Rough figures, taken from calculations and perturbed at random

c-silicon, Au_{Si}–Ga_{Si} pair; approximate HSE06; (+1/0) level relative to the valence band maximum: -0.23 eV
C in Fd-3m, Al on C's site next to As on C's site; approximate HSE06; (+1/0) level relative to the valence band maximum: 1.46 eV
monoclinic ZrO2 in P21/c, Sr on Zr's site next to Sr on Zr's site; approximate HSE06 (remark: the host may rearrange around Sr_Zr–Sr_Zr(0); the host may rearrange around Sr_Zr–Sr_Zr(-2)); (0/-2) level relative to the valence band maximum: 0.99 eV
monoclinic hafnium oxide in P2₁/c, monoclinic, C_{O}–In_{Hf} pair; approximate HSE06; (0/-3) level relative to the valence band maximum: 3.37 eV
theta-alumina, F_{O}–Mg_{Al} pair; approximate HSE06; (0/-2) level relative to the valence band maximum: 5.77 eV
HfZrO4 in Pc, C on O's site next to interstitial H, an ordered alloy; approximate HSE06 (remark: the host may rearrange around C_O–H_i(+7); C_O–H_i(+7) may not be converged); (+7/+5) level relative to the valence band maximum: 2.36 eV
rutile titanium dioxide, Al_{Ti}–v_{O} pair; approximate HSE06 (remark: sensitive to the host's soft mode); (+2/+1) level relative to the valence band maximum: 0.67 eV
4H-silicon carbide in P6₃mc, hexagonal, As_{Si}–Cᵢ pair; approximate HSE06; acceptor ionization energy (0/-1): 2.18 eV
low quartz (silica), Hf_{Si}–S_{O} pair; approximate HSE06 (remark: the host may rearrange around Hf_Si–S_O(+2)); (+2/+1) level relative to the valence band maximum: 1.27 eV
zinc-blende indium phosphide in F4̄3m, cubic, v_{In}–v_{P} pair; approximate HSE06; (0/-2) level relative to the valence band maximum: 1.08 eV
wurtzite gallium nitride, Cd_{Ga}–Cd_{Ga} pair; approximate HSE06; (-1/-2) level relative to the valence band maximum: 1.74 eV
beta-silicon nitride, C_{N}–Ti_{Si} pair; approximate HSE06; (-1/-2) level relative to the valence band maximum: 4.99 eV
cubic yttrium oxide in Ia3̄, cubic, Ca_{Y}–N_{O} pair; approximate HSE06; (+3/+2) level relative to the valence band maximum: 1.64 eV
CuAu-I ordered InGaAs₂, Be_{Ga}–Zn_{Ga} pair, long-range-ordered alloy; approximate HSE06 (remark: at or just beyond a band edge in HSE06); (0/-2) level relative to the valence band maximum: 0.15 eV
wurtzite zinc oxide, v_{O}–v_{Zn} pair; approximate HSE06; (+2/+1) level relative to the valence band maximum: 0.12 eV
hafnon (hafnium silicate), Si_{Hf}–Ti_{Hf} pair; approximate HSE06; acceptor ionization energy (0/-1): 4.33 eV